These calculated values have been blurred a little, so none is exact

| formula | symmetry | system | theory | remark | result |
|---|---|---|---|---|---|
| 4H-SiC | P63mc | B on Si's site next to Ga on Si's site | approximate hybrid DFT (HSE06) | - | acceptor ionization energy (0/−) 0.56 eV |
| C | Fd-3m, #227 | interstitial H atom complexed with Sn at a substitutional site | approximate hybrid DFT (HSE06) | - | ε(+/0) − Ev 2.58 eV |
| hexagonal GaN | - | F dopant on a N site complexed with a C dopant on a Ga site | approximate hybrid DFT (HSE06) | - | ε(2+/0) − Ev 2.41 eV |
| alpha-quartz SiO2 | - | C dopant on a Si site complexed with an As dopant on a Si site | approximate hybrid DFT (HSE06) | the host may rearrange around As_Si–C_Si(-1) | ε(+/−) − Ev 4.06 eV |